Q: What does ML-HSE06+SOC give for Zn0.8125Cd0.1875S0.1875Se0.8125/Si on Si0.25Ge0.75(110) (remark: this method failed a lab check)?
A: The conduction band offset ΔEc (positive if lower in Zn0.8125Cd0.1875S0.1875Se0.8125) is -0.2 eV.

Q: What does ML-r2SCAN give for Ca4Co3Ni9Ge8 [R3]?
A: The enthalpy of formation is -0.4 eV atom⁻¹.

Q: What does ML-r2SCAN give for the (10-11) facet of rhombohedral Cr3Se4 [R-3]?
A: The adsorption energy E_ads of F at the r2SCAN level is -0.6 eV.

Q: What does ML-r2SCAN+rVV10 give for a dilute Al dopant in rhombohedral Sb [R-3m]?
A: The ΔH_sol (elemental solute reference) is 0.3 eV.

Q: What does ML-r2SCAN give for amorphous Ca53P28La19 (remark: a learned potential made the glass)?
A: The formation energy relative to the pure elements is -0.7 eV atom⁻¹.

Q: What does ML-r2SCAN give for tetragonal ordered Ba0.5Sr0.5Au2O4 [I-4]?
A: The incompressibility is 90 GPa.

Q: What does ML-r2SCAN with HSE06's shift give for amorphous Hf–Zr–O–N (37.2 at.% Hf, 3.7 at.% Zr, 13.6 at.% O and 45.5 at.% N) (remark: a learned potential made the glass; this method failed a lab check)?
A: The predicted Tauc bandgap Eg is 2.8 eV.

Task: estimate the ML-r2SCAN+rVV10 result for P6_3/mmc Hf(0001) grown on R-3m RbTbSe2(10-14) (remark: this method failed a lab check).
Answer: work of separation W_sep 1.2 J m⁻²

Task: estimate the ML-r2SCAN result for monoclinic K3Bi5P6O24 [C2/c].
Answer: shear modulus G 35 GPa

Q: What does ML-r2SCAN give for SiPt4 [C2/m]?
A: The enthalpy of formation is -0.4 eV atom⁻¹.

Task: estimate the ML-r2SCAN+rVV10 result for monolayer WSSe (Se side down) on NiTe2.
Answer: work per unit area to rigidly separate the interface 0.3 J m⁻²

Q: What does ML-r2SCAN give for the (10-12) facet of trigonal Sn2U3Te [P-3m1]?
A: The electron work function is 3.6 eV.

Q: What does ML-r2SCAN give for orthorhombic Ni3GaAl6Ce2 [Pmma]?
A: The shear modulus G is 71 GPa.

Q: What does ML-r2SCAN+rVV10 give for bilayer TaCoSe4 (remark: this method failed a lab check)?
A: The ideal work of separation is 0.34 J m⁻².

Task: estimate the ML-r2SCAN result for SrIn2Ge2 [I4/mmm].
Answer: orientation-averaged linear expansion coefficient α(300 K) 19 ×10⁻⁶ K⁻¹

Task: estimate the ML-r2SCAN result for tetragonal Al3CuY4 [P4/mmm].
Answer: enthalpy of formation -0.4 eV atom⁻¹

Q: What does ML-HSE06+SOC give for the interface of Al0.6875In0.3125P with AlAs, strained to In0.75Al0.25As (001) (remark: this method failed a lab check)?
A: The conduction band offset ΔEc (positive if lower in In0.3125Al0.6875P) is 0.1 eV.

Task: estimate the ML-r2SCAN result for ZnCo2SbPt4 [P-62m].
Answer: incompressibility 186 GPa

Q: What does ML-r2SCAN, quasi-harmonic to first order give for rhombohedral Ce3P2N2 [R-3m]?
A: The mean linear thermal expansion coefficient at 300 K from r2SCAN is 8 ×10⁻⁶ K⁻¹.

Task: estimate the ML-r2SCAN+rVV10 result for the (11-21) surface of NaLa3Sc3Al3Te2Se12 [P3].
Answer: surface energy 0.7 J m⁻²

Task: estimate the ML-r2SCAN+rVV10 result for the (001) surface of SrC2O2N4·3H2O [Pnma].
Answer: ionisation energy 6.6 eV

Task: estimate the ML-r2SCAN result for rhombohedral Ni14Sc3Ca [R3m].
Answer: ωp 2.8 eV

Task: estimate the ML-HSE06 result for the (01-1) facet of triclinic IAs3O9 [P-1] (from the bulk band edges).
Answer: ionisation energy 8.5 eV

Q: What does ML-DD-RSH-CAM with spin-orbit coupling give for orthorhombic Ta2Sr2O7 [Imma]?
A: The predicted E_gap is 5.9 eV.

Task: estimate the ML-r2SCAN result for Nb3Zr on amorphous SiO2 (remark: a learned potential made the glass).
Answer: unrelaxed Wad 2.6 J m⁻²

Task: estimate the ML-HSE06 result for Y(HSeO3)(SeO3) [Cmc21].
Answer: predicted E_gap 5.8 eV

Q: What does ML-RPBE give for the (20-1) facet of monoclinic InAg2Ge [P2_1/m]?
A: The RPBE ΔE_ads(*N) is 1.5 eV.

Task: estimate the ML-r2SCAN+rVV10 with HSE06 band edges result for P42/mnm TaO2(100) on P4/mmm TlAlF4(001) (remark: this method failed a lab check).
Answer: n-type Schottky barrier 2.6 eV

Task: estimate the ML-r2SCAN+rVV10 with HSE06 band edges result for a Fd-3m LaPt2(110)/Fm-3m PbSe(110) Schottky contact (remark: this method failed a lab check).
Answer: n-type Schottky barrier -0.2 eV

Q: What does ML-r2SCAN give for monoclinic Al2Gd2CaNa4N6 [C2/m]?
A: The predicted E_gap is 1.9 eV.

Q: What does ML-r2SCAN+rVV10 give for amorphous La46Fe22Sc17Al15 oxide (remark: a learned potential made the glass)?
A: The elastic modulus (E) is 94 GPa.

Q: What does ML-r2SCAN give for the (010) surface of La2BiTaO7 [Cmcm] (from the bulk band edges)?
A: The ionisation energy is 5.0 eV.